Machine-learning estimates, not calculations

Task: estimate the ML-HSE result for the Nb–Zr complex (Nb_Hf–Zr_Hf) in ferroelectric orthorhombic HfO2.
Answer: binding energy (positive if they attract) (Nb_Hf(-2) + Zr_Hf(-1) → Nb_Hf–Zr_Hf(-3)) 0.08 eV

Task: estimate the ML-predicted HSE result for the La–S complex (La_Al–S_N) in wurtzite AlN.
Answer: binding energy (positive if they attract) (La_Al(0) + S_N(0) → La_Al–S_N(0)) 0.23 eV

Task: estimate the ML-estimated HSE result for the Sc–Li complex (Sc_Al–Li_i) in θ-Al2O3 (C2/m, no. 12).
Answer: binding energy (positive if they attract) (Fermi level at mid-gap) 0.08 eV

Q: What does ML-HSE give for the B–Re complex (B_Si–Re_C) in 4H-CSi?
A: The binding energy (positive if they attract) (B_Si(-1) + Re_C(+1) → B_Si–Re_C(0)) is 2.03 eV.

Task: estimate the estimated HSE result for the Al–Si complex (Al_Zr–Si_Zr) in monoclinic O2Zr (P2_1/c, no. 14).
Answer: binding energy (positive if they attract) (Al_Zr(0) + Si_Zr(+1) → Al_Zr–Si_Zr(+1)) 0.81 eV

Q: What does ML-predicted HSE give for the K–vacancy complex (K_Ga–v_Ga) in hexagonal GaN?
A: The binding energy (positive if they attract) (Fermi level at mid-gap) is 2.16 eV.